Machine-learning estimates for known or invented materials (not first-principles results).

compound	symmetry	method	remark	result
SSeW	Amm2, no. 38	ML-DFT-HSE06	-	birefringence 1.317
amorphous Si60B22Ca18 oxide	-	ML-r²SCAN with HSE06's shift	a learned potential made the glass; this method failed a lab check	refractive index at 633 nm 1.525